CaFe2O4-type BaDy<sub>2</sub>S<sub>4</sub>, (101)-oriented surface
functional: ML-r2SCAN+rVV10
surface energy per unit area: 0.94 J/m²

rhombohedral YMgPO (space group No. 166), (01-15)-oriented surface
functional: ML-r²SCAN
surface energy per unit area: 0.85 J/m²

monoclinic NaSbSe<sub>2</sub> (space group No. 14), (101)-oriented surface
functional: ML-r2SCAN+rVV10
surface energy per unit area: 0.31 J/m²

Cs2InMoF6 (space group Fm-3m), (210) surface
functional: ML-r2SCAN+rVV10
surface energy per unit area: 0.32 J/m²